{"formula": "Rh (elemental rhodium)", "case": "dilute solid solution of aluminum", "xc": "ML-r²SCAN", "heat of solution from its element [eV]": -2.0}
{"formula": "MgZr2Cu2", "sg": "P4/mbm", "xc": "ML-r²SCAN", "plasma frequency [eV]": 2.7}
{"formula": "CsH4F5", "sg": "I4_1/a", "case": "cesium vacancy defect (Vac(Cs))", "xc": "ML-r²SCAN with HSE06 band edges", "remark": "further charges may be stable", "transition level above valence band (0/-1) [eV]": 3.6}
{"formula": "AgAs3S5", "sg": "C2/m", "xc": "ML-r²SCAN", "hole mass [m_e]": 0.5}
{"formula": "HfNi2Si2/c-BN(110) interface", "xc": "ML-r²SCAN", "interface energy [J/m²]": 3.4}
{"formula": "Zr3Cu4Sn2", "sg": "P-62m", "xc": "ML-PBEsol", "estimated band gap [eV]": 0.0}
{"formula": "melt-quenched amorphous Al-Hf-Y-O (cation ratio Al:Hf:Y = 46:32:22)", "xc": "ML-r²SCAN with HSE06's shift", "remark": "a learned potential made the glass; this method failed a lab check", "estimated Tauc gap [eV]": 5.8}
{"formula": "F-43m SiGe(110) on Fm-3m MgO(100)", "xc": "ML-r²SCAN+rVV10 with HSE06 band edges", "valence offset (film less substrate) [eV]": 2.1}